| Formula | Space group | Case | Functional | Remark | Result |
|---|---|---|---|---|---|
| amorphous B–Si–La–O (27.9 at.% B, 6.2 at.% Si, 4.7 at.% La and 61.2 at.% O) | - | - | ML-r2SCAN with HSE06's shift | a learned potential made the glass; this method failed a lab check | estimated Tauc gap energy E_T 6.8 eV |
| CuAlS2(101) on top of ScPd3(110) | - | - | ML-r2SCAN+rVV10 | this method failed a lab check | work of separation 2.0 J/m² |
| amorphous NiH (atomic ratio Ni:H = 94:6, ρ = 3.468 g/cm³) | - | - | ML-r2SCAN+rVV10 | a learned potential made the glass | Young's modulus 333 GPa |
| Rb2In6As4Se | Fmm2 | - | ML-r2SCAN+rVV10 | - | ΔE_f -0.5 eV/atom |
| Si4NiC2 | I-43m | - | ML-r²SCAN | - | plasma frequency ω_p 1.7 eV |
| RaScAsF8 | P1 | - | ML-r²SCAN | - | hole effective mass m_h* 13 m0 |
| amorphous Al–Ta–La–Ge–O (19.3 at.% Al, 8.9 at.% Ta, 3.9 at.% La, 3.6 at.% Ge and 64.3 at.% O) | - | - | ML-r²SCAN | a learned potential made the glass | formation energy -3.1 eV/atom |
| Ca3Sn2O7 | Cmc21 | - | ML-r2SCANh | - | ΔE_f -2.6 eV/atom |
| RuAl3 | I4/mmm | (001) slab | an ML model of the study of adsorption in HSE06 (starting from r2SCAN's structures) | - | E_ad of O using HSE06 -1.5 eV |
| amorphous Ge–Ti–Zr–O (22.3 at.% Ge, 6.3 at.% Ti, 4.7 at.% Zr and 66.7 at.% O) | - | - | ML-r2SCAN+rVV10 | a learned potential made the glass | formation energy -2.3 eV/atom |
| ScBi2RhO6 | Pnnm | - | an ML model of an optimally tuned hybrid with spin-orbit coupling | - | estimated band gap 2.3 eV |
| K4MgAs2 | R-3m | Mg-on-As antisite defect (MgAs) | ML-r2SCAN+rVV10 with HSE06 band edges | further charges may be stable | (+/0) thermodynamic transition level above the valence band edge 0.8 eV |
| NdAl2CoI2Cl5 | P1 | - | ML-r2SCAN+rVV10 | - | mean κ_lat at room temperature with no phonon–isotope scattering (r2SCAN phonon BTE) 0.6 W m⁻¹ K⁻¹ |
| Ca2Co12As7 | P-6 | - | ML-PBEsol | - | electrical resistivity at 300 K 136 μΩ·cm |
| Ni3HfO5 | Pc | - | ML-r2SCAN+U | - | electron band mass 7 m0 |
| monolayer GaS/VN(100) | - | - | ML-r2SCAN+rVV10 with HSE06 band edges | this method failed a lab check | Φ_Bn 0.4 eV |